Estimates, from a fitted model

# ML-estimated elastic constant c12 [GPa]; ML-estimated average atomic volume [Å³ per atom]; ML-estimated hardness [GPa]; ML-estimated enthalpy of formation [eV atom⁻¹]
Ho$_2$Pt$_2$O$_7$ = 147, 11.9, 12, -2.24
Li2TbBeF7 = 39.1, 11.5, 3.2, -3.75
Fe23C6 = 121, 10.1, 10, 0.05
hexagonal SiTe$_3$ (P6$_3$/mmc) = 9.2, 32, 1.3, -0.09
Mo0.47Ni0.53 = 182, 13.0, 6.6, -0.08
Ca$_3$Mn$_2$Se$_4$O$_{13}$ = 36.3, 14.9, 2.8, -1.97
Sc$_2$AlF$_9$ = 25.2, 14.6, 4.2, -4.12
Sm0.96Ho0.04 = 25.2, 33, 0.59, -0.04
Au$_{0.98}$Ag$_{0.02}$ = 159, 17.0, 0.9, 0.02
BaAgF3 = 45.4, 17.3, 1.3, -2.89